ML-r²SCAN predicts that the (211) surface of Mg3NbO4 (space group I-43m) has an ionization potential (IP) of 2.94 eV.

ML-r²SCAN predicts that the (12̄0) surface of K₄NaLiP₁₈ (space group #1) has an ionization potential (IP) of 4.33 eV.

ML-r²SCAN+rVV10 gives the (001) surface of Hg₅Ge₃S₄O₄ (space group #4) an ionization potential (IP) of 6.22 eV.

ML-r²SCAN predicts that the (101) surface of Ga₃SnGeN₃ (space group #6) has an ionization potential (IP) of 4.90 eV.

ML-r²SCAN+rVV10 predicts that the (100) surface of ordered Mg₀.₅Zn₀.₅Te (space group #55) has an ionization potential (IP) of 5.83 eV.

ML-r²SCAN+rVV10 predicts that the (342) surface of ZnSO₃·5H₂O (space group #1) has an ionization potential (IP) of 6.52 eV.

ML-r²SCAN+D4 predicts that the (101) surface of CaSiO2(OH)2 (space group C2) has an ionization potential (IP) of 6.38 eV.

ML-r²SCAN gives the (010) surface of ordered Sc₀.₅Ga₀.₅N (space group #26) an ionization potential (IP) of 4.50 eV.

ML-r²SCAN+rVV10 gives the (110) surface of stannite-type Ag₂ZnSnS₄ an ionization potential (IP) of 6.08 eV.

ML-r²SCAN+rVV10 gives the (0001) surface of Ba₇Sr₃V₈Se₃₃ (space group #162) an ionization potential (IP) of 4.98 eV.

ML-r²SCAN predicts that the (0001) surface of AgSmO₂ (space group #166) (remark: 4f levels left out) has an ionization potential (IP) of 4.44 eV.

ML-r²SCAN predicts that the (001) surface of KCeGeS₄ (space group #4) has an ionization potential (IP) of 3.11 eV.

ML-r²SCAN predicts that the (001) surface of LiB₂H₇ (space group #91) has an ionization potential (IP) of 7.78 eV.

ML-r²SCAN predicts that the (110) surface of Sr2ZnMoO6 (space group Fm-3m) has an ionization potential (IP) of 5.93 eV.

ML-r²SCAN+rVV10 gives the (011) surface of K₄Rb₂Y₃Pu₃Te₁₂ (space group #11) an ionization potential (IP) of 3.84 eV.

ML-r²SCAN predicts that the (100) surface of BaTiO3 (space group Pbcm) has an ionization potential (IP) of 5.60 eV.

ML-r²SCAN predicts that the (110) surface of K₅LiIn₂NHS₅ (space group #9) has an ionization potential (IP) of 4.17 eV.

ML-r²SCAN+rVV10 predicts that the (010) surface of CaP2O6 (space group C2/c) has an ionization potential (IP) of 8.49 eV.

ML-r²SCAN predicts that the (10-10) surface of TeO3 (space group P31m) has an ionization potential (IP) of 8.56 eV.

ML-r²SCAN+rVV10 predicts that the (110) surface of KAuH₃ (space group #139) has an ionization potential (IP) of 5.01 eV.

ML-r²SCAN+rVV10 gives the (211) surface of CaSe2 (space group I4/mcm) an ionization potential (IP) of 4.57 eV.

ML-r²SCAN+U gives the (101) surface of TlScO₂ (space group #59) an ionization potential (IP) of 4.78 eV.

ML-r²SCAN predicts that the (100) surface of NaAg₃HfS₄ (space group #215) has an ionization potential (IP) of 4.38 eV.

ML-r²SCAN+rVV10 predicts that the (101) surface of LaNd₃Te₆ (space group #11) (remark: 4f levels left out) has an ionization potential (IP) of 5.29 eV.

ML-r²SCAN predicts that the (100) surface of Sc4Nb3Zn6In5N18 (space group P21) has an ionization potential (IP) of 5.05 eV.

ML-r²SCAN+rVV10 gives the (104̄) surface of ordered TlSbSe₀.₅Te₁.₅ (space group #2) an ionization potential (IP) of 4.73 eV.

ML-r²SCAN predicts that the (103) surface of BaAg₂S₂ (space group #141) has an ionization potential (IP) of 4.90 eV.

ML-r²SCAN gives the (010) surface of CaS (space group #8) an ionization potential (IP) of 4.99 eV.

ML-r²SCAN predicts that the (010) surface of Si₃O₃N₂ (space group #46) has an ionization potential (IP) of 7.04 eV.

ML-r²SCAN predicts that the (100) surface of ZrVN₃ (space group #62) has an ionization potential (IP) of 5.90 eV.

ML-r²SCAN predicts that the (10-10) surface of LaSiO3F (space group P-62c) has an ionization potential (IP) of 6.00 eV.

ML-r²SCAN+rVV10 gives the (001) surface of LiSmSe₂ (space group #14) (remark: 4f levels left out) an ionization potential (IP) of 5.54 eV.